# Learned estimates of DFT results for known or invented materials (not calculations)

ML-r2SCAN+rVV10 shifted to the HSE06 gap run on Ge6H9N3S3 (P63/m) finished: efficiency of an ideal solar cell 0.5 μm thick by direct absorption = 0.3 %
ML-r2SCAN shifted to the HSE06 gap run on La2Mg2GeO7 (P-421m) finished: efficiency of an ideal solar cell 0.5 μm thick by direct absorption = 0.0 %
ML-r2SCAN shifted to the HSE06 gap run on Ba3TeO6 (R-3) finished: efficiency of an ideal solar cell 0.5 μm thick by direct absorption = 0.0 %
ML-r2SCAN shifted to the HSE06 gap + spin-orbit coupling run on PbS2 (Pnnm) finished: efficiency of an ideal solar cell 0.5 μm thick by direct absorption = 18.2 %
ML-r2SCAN shifted to the HSE06 gap + spin-orbit coupling run on BaPb2Se5 (I4/mcm) finished: efficiency of an ideal solar cell 0.5 μm thick by direct absorption = 18.3 %
ML-r2SCAN shifted to the HSE06 gap run on Sr2ZrTiO6 (Fm-3m) finished: efficiency of an ideal solar cell 0.5 μm thick by direct absorption = 0.0 %
ML-r2SCAN+U shifted to the HSE06 gap run on La2Co(SO4)2(RuO3)2 (P-1) finished: efficiency of an ideal solar cell 0.5 μm thick by direct absorption = 6.7 %
ML-r2SCAN shifted to the HSE06 gap run on InNiS2F (P-1) finished: efficiency of an ideal solar cell 0.5 μm thick by direct absorption = 12.4 %
ML-r2SCAN+rVV10 shifted to the HSE06 gap run on C3H5CaO2 (P21/c) finished: efficiency of an ideal solar cell 0.5 μm thick by direct absorption = 0.0 %
ML-r2SCAN shifted to the HSE06 gap run on K2ZnGe2O6 (C2221) finished: efficiency of an ideal solar cell 0.5 μm thick by direct absorption = 0.0 %
ML-r2SCAN+U shifted to the HSE06 gap run on Cr2(AsO4)Br (P21/c) finished: efficiency of an ideal solar cell 0.5 μm thick by direct absorption = 1.3 %
ML-r2SCAN+U+rVV10 shifted to the HSE06 gap run on (NH4)2VSe(S2Se7) (P4bm) finished: efficiency of an ideal solar cell 0.5 μm thick by direct absorption = 12.1 %
ML-r2SCAN+U+rVV10 shifted to the HSE06 gap run on CdIn2Br8 (C2/m) finished: efficiency of an ideal solar cell 0.5 μm thick by direct absorption = 1.2 %
ML-r2SCAN+rVV10 shifted to the HSE06 gap run on Rb2Na2CdP2 (R-3m) finished: efficiency of an ideal solar cell 0.5 μm thick by direct absorption = 15.8 %
ML-r2SCAN shifted to the HSE06 gap run on SnPdF4 (I4/mcm) finished: efficiency of an ideal solar cell 0.5 μm thick by direct absorption = 3.5 %
ML-r2SCAN shifted to the HSE06 gap run on K3Si2GeH9 (Pm) finished: efficiency of an ideal solar cell 0.5 μm thick by direct absorption = 3.6 %
ML-r2SCAN+U+rVV10 shifted to the HSE06 gap run on YMgInBr6 (P-31c) finished: efficiency of an ideal solar cell 0.5 μm thick by direct absorption = 0.2 %
ML-r2SCAN shifted to the HSE06 gap + spin-orbit coupling run on Sr3BiN (P21/c) finished: efficiency of an ideal solar cell 0.5 μm thick by direct absorption = 21.3 %
ML-r2SCAN shifted to the HSE06 gap run on Pb2CF8 (C2/m) finished: efficiency of an ideal solar cell 0.5 μm thick by direct absorption = 0.0 %
ML-r2SCAN shifted to the HSE06 gap run on BiB15Se14S2 (R-3m) finished: efficiency of an ideal solar cell 0.5 μm thick by direct absorption = 8.1 %
ML-r2SCAN shifted to the HSE06 gap run on BaSrTaN3 (Cmcm) finished: efficiency of an ideal solar cell 0.5 μm thick by direct absorption = 9.7 %
ML-r2SCAN+rVV10 shifted to the HSE06 gap run on C10H11ClN3O4P (P-1) finished: efficiency of an ideal solar cell 0.5 μm thick by direct absorption = 0.6 %
ML-r2SCAN shifted to the HSE06 gap run on Ag2Li2IrO4 (C2/m) finished: efficiency of an ideal solar cell 0.5 μm thick by direct absorption = 26.5 %
ML-r2SCAN+rVV10 shifted to the HSE06 gap run on K3LaAc2S6 (C2/m) finished: efficiency of an ideal solar cell 0.5 μm thick by direct absorption = 0.3 %